Machine-learning estimates, not calculations

Calculations on tetragonal TiSb2(112) on a γ-Ni(111) substrate with surrogate r2SCAN+rVV10 yield a W_sep of 2.86 J/m².